ML estimates for materials that may not exist (not simulated directly).

With ML-r²SCAN, we obtain for melt-quenched amorphous silicon aluminum lanthanum oxynitride (Al/(Si+Al+La) = 0.16, La/(Si+Al+La) = 0.14, N/(N+O) = 0.1) (remark: a learned potential made the glass) a formation energy of -2.85 eV/atom.
With ML-r2SCAN+rVV10, we obtain for BaCa₂GeBr₈ (P2/m) a mean electron mass of 1.27 m_e.
Calculations on Al₈Zn₁₅FeTe₃S₂₄ (P-3) with ML-HSE06 yield an electronic permittivity of 5.24.
Calculations on the (31-1) surface of CrZn₃P₄ (C2/m) with ML-r2SCAN+rVV10 yield a surface energy of 0.72 J/m2.